Calculated results with some random noise added

Task: estimate the approximate hybrid DFT (HSE06) result for a V_In-Hᵢ pair in InGaZnO₄ (P2/m) (an ordered alloy) (remark: v_In–H_i(+2) can rearrange into a lower defect; the host may rearrange around v_In–H_i(+2); the host may rearrange around v_In(0)).
Answer: pair binding energy for V_In (q = 0) + Hᵢ (q = +1) + h⁺ ⇌ (V_In–Hᵢ) (q = +2) (isolated defects minus complex) 1.6 eV

Q: What does approximate hybrid DFT (HSE06) give for a B_Si-V_O pair in Si₂N₂O (Cmc2₁)?
A: The pair binding energy for B_Si (q = 0) + V_O (q = 0) ⇌ (B_Si–V_O) (q = 0) (isolated defects minus complex) is 3.05 eV.